Estimated by a model fitted to DFT

Q: What does ML-estimated r²SCAN+rVV10 give for AgYTe2(101) [P-421m]/Li2CeP2(0001) [P-3m1]?
A: The work of separation W_sep is 0.48 J m-2.

Task: estimate the ML-estimated r²SCAN+rVV10 result for AlTaO4(010) [Pbcn]/MoSe2(0001) [P63/mmc].
Answer: work of separation W_sep 0.37 J m-2

Task: estimate the ML-estimated r²SCAN+rVV10 result for Pm-3m PrHg(100) on I41/amd TiO2(112) (remark: this method failed a lab check: work of separation).
Answer: work of separation W_sep 2.5 J m-2

Q: What does ML-estimated r²SCAN+rVV10 give for P6422 TaSi2(10-10) on Pm-3m SrHg(110)?
A: The work of separation W_sep is 2.05 J m-2.

Task: estimate the ML-estimated r²SCAN+rVV10 result for Bi2Ir2O7(110) [Fd-3m]/Nb3Te4(10-10) [P63/m].
Answer: work of separation W_sep 1.93 J m-2

Q: What does ML-estimated r²SCAN+rVV10 give for ThNi2(10-11) [P6/mmm]/ZrO2(001) [P42/nmc] (remark: this method failed a lab check: work of separation)?
A: The work of separation W_sep is 1.75 J m-2.

Task: estimate the ML-estimated r²SCAN+rVV10 result for FeNi3(111) [Pm-3m]/WSe2(0001) [P63/mmc] (remark: this method failed a lab check: work of separation).
Answer: work of separation W_sep 1.11 J m-2

Task: estimate the ML-estimated r²SCAN+rVV10 result for TiAlN2(001) [P4/mmm] [rock salt (100)]/Zr(0001) [P63/mmc].
Answer: work of separation W_sep 3.16 J m-2

Task: estimate the ML-estimated r²SCAN+rVV10 result for SmRh(100) [Pm-3m]/V3B4(001) [Immm].
Answer: work of separation W_sep 4.76 J m-2

Q: What does ML-estimated r²SCAN+rVV10 give for HfW2(110) [Fd-3m]/RuO2(100) [P42/mnm]?
A: The work of separation W_sep is 6.23 J m-2.

Q: What does ML-estimated r²SCAN+rVV10 give for LaZn5(11-21) [P6/mmm]/Ru7B3(10-10) [P63mc]?
A: The work of separation W_sep is 3.74 J m-2.

Task: estimate the ML-estimated r²SCAN+rVV10 result for HfMo2(110) [Fd-3m]/Sr2SnS4(100) [Ama2] (remark: this method failed a lab check: work of separation).
Answer: work of separation W_sep 2.45 J m-2